{"formula": "Cr2ZrO8", "sg": "#2", "xc": "ML-r²SCAN+rVV10", "predicted band gap E_g [eV]": 2.38}
{"formula": "a-Y0.9Ho0.1O1.5/single-layer WS2", "xc": "ML-r²SCAN with hybrid band edges", "remark": "a learned potential made the glass; this method failed a lab check; 4f levels left out", "ΔE_c (Y0.9Ho0.1O1.5 minus WS2) [eV]": 3.08}